orthorhombic SrCu₆Al (Immm, orthorhombic)
functional: ML-r2SCAN, quasi-harmonic to first order
r2SCAN-calculated average linear thermal expansivity at T = 300 K: 16 10⁻⁶/K

Cu3GaF8 (C2)
functional: ML-r2SCAN, quasi-harmonic to first order
r2SCAN-calculated average linear thermal expansivity at T = 300 K: 19 10⁻⁶/K

monoclinic Li₅AgSe₃ (C2/c, monoclinic)
functional: ML-r2SCAN+rVV10, quasi-harmonic to first order
r2SCAN-calculated average linear thermal expansivity at T = 300 K: 25 10⁻⁶/K

trigonal Sc₅HfC₄ (P3, trigonal)
functional: ML-r2SCAN, quasi-harmonic to first order
r2SCAN-calculated average linear thermal expansivity at T = 300 K: 7 10⁻⁶/K

orthorhombic BaY₂ZnO₅ (Pnma, orthorhombic)
functional: ML-DFT-r2SCAN
average linear thermal expansion coefficient at 300 K: 11 10⁻⁶/K

hexagonal Co₃Ag (P6₃/mmc, hexagonal)
functional: ML-r2SCAN, quasi-harmonic to first order
r2SCAN-calculated average linear thermal expansivity at T = 300 K: 15 10⁻⁶/K

orthorhombic V₃Zn₈Fe₂Cu₆ (Pmn2₁, orthorhombic)
functional: ML-DFT-r2SCAN
average linear thermal expansion coefficient at 300 K: 16 10⁻⁶/K

orthorhombic Gd₃GaS₆ (Cmc2₁, orthorhombic)
functional: ML-r2SCAN, quasi-harmonic to first order
r2SCAN-calculated average linear thermal expansivity at T = 300 K: 10 10⁻⁶/K

LaSbSiO6 (P21/m)
functional: ML-r2SCAN, quasi-harmonic to first order
r2SCAN-calculated average linear thermal expansivity at T = 300 K: 4 10⁻⁶/K

Lu2RuCu3V4 (P-4m2)
functional: ML-r2SCAN, quasi-harmonic to first order
r2SCAN-calculated average linear thermal expansivity at T = 300 K: 10 10⁻⁶/K

TaSi4N3 (P4/nnc)
functional: ML-DFT-r2SCAN
average linear thermal expansion coefficient at 300 K: 4 10⁻⁶/K

CaCu3Mn4O12 (Im-3)
functional: ML-r2SCAN, quasi-harmonic to first order
r2SCAN-calculated average linear thermal expansivity at T = 300 K: 8 10⁻⁶/K

HfC (Fm-3m)
functional: ML-r2SCAN, quasi-harmonic to first order
r2SCAN-calculated average linear thermal expansivity at T = 300 K: 5 10⁻⁶/K

tetragonal Ca₄SiSbIr₂ (P4/nmm, tetragonal)
functional: ML-r2SCAN, quasi-harmonic to first order
r2SCAN-calculated average linear thermal expansivity at T = 300 K: 12 10⁻⁶/K

tetragonal Hf₄TaN₅ (I4/m, tetragonal)
functional: ML-r2SCAN, quasi-harmonic to first order
r2SCAN-calculated average linear thermal expansivity at T = 300 K: 7 10⁻⁶/K

tetragonal LiGaS₂ (I4̄2d, tetragonal)
functional: ML-r2SCAN+rVV10, quasi-harmonic to first order
r2SCAN-calculated average linear thermal expansivity at T = 300 K: 10 10⁻⁶/K

hexagonal Zr₂Ru₆S (P6₃/mmc, hexagonal)
functional: ML-r2SCAN, quasi-harmonic to first order
r2SCAN-calculated average linear thermal expansivity at T = 300 K: 8 10⁻⁶/K

D03-ordered Fe₃Al
functional: ML-r2SCAN, quasi-harmonic to first order
r2SCAN-calculated average linear thermal expansivity at T = 300 K: 13 10⁻⁶/K

tetragonal Pa₂CuS₆ (P4₂/mnm, tetragonal)
functional: ML-r2SCAN, quasi-harmonic to first order
r2SCAN-calculated average linear thermal expansivity at T = 300 K: 9 10⁻⁶/K

MgSnTe2 (P-3m1)
functional: ML-r2SCAN, quasi-harmonic to first order
r2SCAN-calculated average linear thermal expansivity at T = 300 K: 22 10⁻⁶/K

cubic Y₅CuTe₄ (F4̄3m, cubic)
functional: ML-r2SCAN, quasi-harmonic to first order
r2SCAN-calculated average linear thermal expansivity at T = 300 K: 12 10⁻⁶/K

tetragonal BaZn₂Ge₂ (P4/nmm, tetragonal)
functional: ML-DFT-r2SCAN
average linear thermal expansion coefficient at 300 K: 18 10⁻⁶/K

rhombohedral YOF (R3̄m, rhombohedral)
functional: ML-r2SCAN+rVV10, quasi-harmonic to first order
r2SCAN-calculated average linear thermal expansivity at T = 300 K: 11 10⁻⁶/K

monoclinic Cs₂RbCuWTeS₄ (P2₁/m, monoclinic)
functional: ML-r2SCAN+rVV10
average linear thermal expansion coefficient at 300 K: 28 10⁻⁶/K